Estimates, from a fitted model

# ML-estimated room-temperature thermal conductivity [W/(m K)]
Pr0.9Nd0.1 | 8.1
BaGd2Pd3Se10 | 1.17
BaCS3 | 1.08
Ge0.01As1.58P0.99Se0.39 | 2.63
P21/c Yb2S3O12 | 3.58
R-3 CrSiS3 | 2.83
Pnma FeAl1.97S0.03O4 | 6.0
Nd0.5La1.5C3.025 | 2.70
Pb0.7SSn0.3 | 0.69
RbTl2P | 0.94
AgLuOCl2 | 1.22
TmO2 | 5.2
Er2Se2O7 | 2.83
SnSi7 | 21.1
Eu0.8Ba0.2Ni5As3 | 6.1
Ag2MgSnSe4 | 0.67